Machine-learning estimates, not calculations

At the ML-HSE06 level, the Cd_Hf-H_i pair in polar orthorhombic HfO2 shows a complex binding energy, Cd_Hf(-1) + H_i(+1) → Cd_Hf–H_i(0) of 0.59 eV.